Estimated by a model fitted to DFT

According to ML-DFT-HSE06, N(C)-Na(i) in cubic diamond (C) has a binding energy Eb (N(C)[-1] + Na(i)[+1] → (N(C)–Na(i))[0], > 0 is attractive) of 2.7 eV. At the surrogate DFT-HSE06 level, Re(Hf)-Se(O) in ferroelectric orthorhombic HfO2 shows a binding energy Eb (Re(Hf)[+1] + Se(O)[0] → (Re(Hf)–Se(O))[+1], > 0 is attractive) of 0.7 eV.